monolayer α-In2Se3 (octahedral In down) on Ni(100) by ML-r2SCAN+rVV10 with HSE06 band edges (remark: this method failed a lab check) => electron barrier 0.02 eV
monolayer MoSSe (S side down) on Y(10-10) by ML-r2SCAN+rVV10 with HSE06 band edges (remark: this method failed a lab check) => electron barrier 0.73 eV
tungsten(110)/1L indium monoselenide by ML-r2SCAN+rVV10 with HSE06 band edges (remark: this method failed a lab check) => electron barrier 1.05 eV
zirconium nitride (100)/1L bismuth oxybromide by ML-r2SCAN+rVV10 with HSE06 band edges (remark: this method failed a lab check) => electron barrier -0.87 eV
tin(101)/1L germanium selenide by ML-r2SCAN+rVV10 with HSE06 band edges (remark: this method failed a lab check) => electron barrier 0.93 eV
aluminum(111)/1L titanium trisulfide by ML-r2SCAN+rVV10 with HSE06 band edges (remark: this method failed a lab check) => electron barrier 0.16 eV
nickel disilicide (110)/1L MoSi₂N₄ by ML-r2SCAN+rVV10 with HSE06 band edges (remark: this method failed a lab check) => electron barrier 0.93 eV
hafnium nitride (100)/1L bismuth telluride by ML-r2SCAN+rVV10 with HSE06 band edges (remark: this method failed a lab check) => electron barrier -0.89 eV
titanium(11-20)/1L molybdenum ditelluride by ML-r2SCAN+rVV10 with HSE06 band edges (remark: this method failed a lab check) => electron barrier 0.82 eV
iridium ditelluride/1L h-BN by ML-r2SCAN+rVV10 with HSE06 band edges (remark: this method failed a lab check) => electron barrier 3.79 eV
monolayer PtS2 on Ag(100) by ML-r2SCAN+rVV10 with HSE06 band edges (remark: this method failed a lab check) => electron barrier 0.82 eV
titanium diselenide/1L indium monoselenide by ML-r2SCAN+rVV10 with HSE06 band edges (remark: this method failed a lab check) => electron barrier 1.34 eV
monolayer GeSe on Cu(111) by ML-r2SCAN+rVV10 with HSE06 band edges (remark: this method failed a lab check) => electron barrier 0.93 eV
cobalt disilicide (111)/1L germanium selenide by ML-r2SCAN+rVV10 with HSE06 band edges (remark: this method failed a lab check) => electron barrier 1.16 eV
aluminum(100)/1L zirconium trisulfide by ML-r2SCAN+rVV10 with HSE06 band edges (remark: this method failed a lab check) => electron barrier 0.11 eV
tin(101)/1L gallium selenide by ML-r2SCAN+rVV10 with HSE06 band edges (remark: this method failed a lab check) => electron barrier 0.83 eV